At the ML-r2SCAN level, Nd3 Te3 Y1 Zn1 in P3m1, trigonal shows a resistivity ρ at 300 K of 64 μΩ cm.
At the ML-r2SCAN level, Hf6 N1 O6 Ti4 Zr3 in P-3m1, trigonal shows a resistivity ρ at 300 K of 57 μΩ cm.
According to ML-r2SCAN, Ag1 La1 N2 in Pmma, orthorhombic has a resistivity ρ at 300 K of 34.6 μΩ cm.
According to ML-PBEsol, Ba2 Ni6 O35 Sr19 Ta1 in C2/m, monoclinic has a resistivity ρ at 300 K of 102 μΩ cm.